Values estimated by a neural network for materials that may not exist.

ML-r2SCAN meta-GGA run on CdGe3Sb3AsPtS (R3m) finished: Debye temperature of the mean phonon frequency = 286 K
ML-r2SCAN meta-GGA run on Ti6SiMn5 (Immm) finished: absorption of a small sphere in water (400 to 700 nm) = 10.4 μm²/μm³
ML-r2SCAN meta-GGA run on Ta5TiMnSi5Ag (P1) finished: elastic constant (C44) = 113.7 GPa
ML-r2SCAN meta-GGA run on Nb2W3Mo2 (C2/m) finished: width of hyperbolic range = 0.000 eV
ML-r2SCAN meta-GGA run on La3Fe2In7 (Cmmm) finished: interband ε2 (5 eV) = 7.34
ML-r2SCAN meta-GGA run on TlSc2SbO8 (Cmmm) finished: hole polaron mass = 3.54 m_e
ML-r2SCAN meta-GGA run on Sc9Hg2B12Pd2Rh2 (Pmn21) finished: states at Fermi level = 0.337 per eV per atom
ML-r2SCAN+rVV10 run on Cs3AcLaYS6 (P-1) finished: hole density of states mass = 3.16 m_e
ML-r2SCAN meta-GGA run on Ta4BeSi4 (Cm) finished: sunlight absorbed by an opaque piece = 45.0 %
ML-r2SCAN meta-GGA run on Sr6La3Al3Pd6Rh (Pmmm) finished: elastic constant (C13) = 35 GPa
ML-r2SCAN+U run on PbPdF6 (R-3) finished: mean phonon frequency = 245 cm-1
ML-r2SCAN meta-GGA run on CoRe3Ag6Ir2 (P2) finished: volume = 16.0 Å³ per atom